Machine-learning estimates, not calculations

ML-r²SCAN+rVV10 predicts that the palladium diselenide (001)/lithium sulfide (110) interface has an ideal work of separation of 0.35 J m-2. ML-r²SCAN+rVV10 gives the LiGa(110)/Ti3AlC(100) interface an ideal work of separation of 2.13 J m-2. ML-r²SCAN+rVV10 predicts that the molybdenum diselenide (0001)/rhombohedral barium titanate (11-20) interface has an ideal work of separation of 0.35 J m-2. ML-r²SCAN+rVV10 gives the ceria(111)/germanium selenide (100) interface an ideal work of separation of 0.61 J m-2. ML-r²SCAN+rVV10 predicts that the lithium hexafluorozirconate (10-11)/yttrium oxyorthogermanate (20-1) interface has an ideal work of separation of 1.31 J m-2. ML-r²SCAN+rVV10 gives the Hf3Al3C5(0001)/praseodymium hexaboride (111) interface an ideal work of separation of 2.52 J m-2. ML-r²SCAN+rVV10 gives Fm-3m Pd(110) on Pm-3m BaMoO3(100) an ideal work of separation of 2.23 J m-2. ML-r²SCAN+rVV10 gives C2221 Y3TaO7(100) on Cmcm Ta3N5(001) an ideal work of separation of 2.25 J m-2. ML-r²SCAN+rVV10 predicts that the GST124(0001)/Sr3BiN(110) interface has an ideal work of separation of 0.73 J m-2. ML-r²SCAN+rVV10 predicts that the V3S(110)/lithium antimonide (110) interface (remark: this method failed a lab check: work of separation) has an ideal work of separation of 1.32 J m-2. ML-r²SCAN+rVV10 predicts that the gallium antimonide (111)A/bismuth selenide (0001) interface has an ideal work of separation of 0.45 J m-2. ML-r²SCAN+rVV10 predicts that the SrSn2As2(0001)/titanium silicon carbide (0001) interface has an ideal work of separation of 2.05 J m-2. ML-r²SCAN+rVV10 gives titanium nitride (001)/B-terminated aluminum diboride (0001) (remark: this method has passed no lab check, and failed one on pairs that react) an ideal work of separation of 2.28 J m-2. ML-r²SCAN+rVV10 predicts that the PdCoO2(01-12)/NbRh3(111) interface has an ideal work of separation of 2.92 J m-2. ML-r²SCAN+rVV10 gives Pm-3m Ni3Si(110) on Ia-3 In2O3(110) (remark: this method failed a lab check: work of separation) an ideal work of separation of 2.96 J m-2. ML-r²SCAN+rVV10 gives the HfSiS(001)/dicalcium germanide (001) interface (remark: this method failed a lab check: work of separation) an ideal work of separation of 0.76 J m-2.